Surrogate-model predictions

Be(0001) bonded to HfSi2(111) / ML-r2SCAN+rVV10 (remark: this method has passed no lab check, and failed one on pairs that react) / work of separation W_sep: 2.2 J/m²
cubic TmAu(110)/cubic ScB12(110) junction / ML-r2SCAN+rVV10 / work of separation W_sep: 3.3 J/m²
ζ-Fe2N-type W2C(101)/tetragonal NiF2(100) junction / ML-r2SCAN+rVV10 (remark: this method failed a lab check: work of separation) / work of separation W_sep: 1.3 J/m²
TaN(10-10) (P-6m2)/orthorhombic FeSe2(001) junction / ML-r2SCAN+rVV10 (remark: this method failed a lab check: work of separation) / work of separation W_sep: 0.6 J/m²
Im-3m Mo(111) on R-3m As(0001) / ML-r2SCAN+rVV10 / work of separation W_sep: 2.7 J/m²
Cmcm Sr3Sn2O7(100) on P4/nmm BiOI(001) / ML-r2SCAN+rVV10 / work of separation W_sep: 0.4 J/m²
orthorhombic Ni3B(010)/tetragonal WSi2(110) junction / ML-r2SCAN+rVV10 / work of separation W_sep: 5 J/m²
Ce(001) on Li3PO4(110) (lithiophosphate structure) / ML-r2SCAN+rVV10 (remark: this method failed a lab check: a work of adhesion's change between two substrates) / work of separation W_sep: 0.7 J/m²